# ML estimates for known or invented materials (not simulated directly)

formula  space group  method  birefringence
tetragonal LaGaGeAs₃  #91  ML-r2SCAN and r2SCAN+rVV10  0.10
triclinic RbCa₂Mg₆Cu₃Te₈Pb₂  #2  ML-DFT-r2SCAN  0.19
Sn2FeSbO6  C2/m  ML-DFT-HSE06  0.15
triclinic Bi₂MnMgO₆  #1  ML-r2SCAN+U and HSE06  0.17
K2HfGe6O15  P1  ML-DFT-r2SCAN  0.03
Hf9Si4Pb2S30  P2  ML-DFT-HSE06  0.23
triclinic NaCuZr₂F₁₁  #2  ML-r2SCAN and HSE06  0.03
cubic CaZn₃Fe₂Sb₂O₁₂  #201  ML-r2SCAN+U and HSE06  0.00
orthorhombic ZnNiHfO₄  #74  ML-DFT-HSE06  0.08
trigonal La₆ZnGe₂Te₁₄  #143  ML-DFT-HSE06  0.02
monoclinic Gd₃SnBiPb₃O₁₁  #6  ML-DFT-HSE06  0.03
monoclinic Ag₃SnF₇  #8  ML-DFT-HSE06  0.04
monoclinic Ag₂As₂O₇  #12  ML-r2SCAN and HSE06  0.61
Ag2InBO4  I-4  ML-DFT-HSE06  0.02
trigonal Se₄Ta₂O₉  #165  ML-DFT-HSE06  0.27
LaCdScSe3  R-3  ML-r2SCAN and r2SCAN+rVV10  0.20
tetragonal bismuth orthophosphate  #141  ML-DFT-r2SCAN  0.10
Rb4CuV5O15Cl  P4  ML-DFT-HSE06  0.16
rhombohedral lutetium aluminium garnet  #148  ML-r2SCAN, of the electrons alone, at long wavelengths  0.02
orthorhombic tungsten(VI) dioxydibromide  #26  ML-DFT-HSE06  0.27
triclinic Cs₄Pu₃Si₄O₁₇  #1  ML-r2SCAN+U and HSE06  0.14
tetragonal Ba₂Ca₂Sb₂O  #139  ML-r2SCAN and r2SCAN+rVV10  0.24
triclinic Ba₂ScGaS₅  #2  ML-DFT-HSE06  0.08
tetragonal B₂CO  #122  ML-DFT-HSE06  0.07
NH6VO4  I-42d  ML-DFT-HSE06  0.05
YSe2  C2/m  ML-r2SCAN and r2SCAN+rVV10  0.53
hexagonal FeB₃O₆  #194  ML-DFT-HSE06  0.10
monoclinic CdSc₂F₈  #12  ML-DFT-HSE06  0.04
orthorhombic BaZn₂O₃  #36  ML-HSE06, of the electrons alone, at long wavelengths  0.02
trigonal distrontium silicate  #164  ML-DFT-HSE06  0.02
monoclinic sodium hexafluoroscandate  -  ML-DFT-r2SCAN  0.00
hexagonal Ra₃Cr₂MoO₉  #194  ML-r2SCAN+U and HSE06  0.07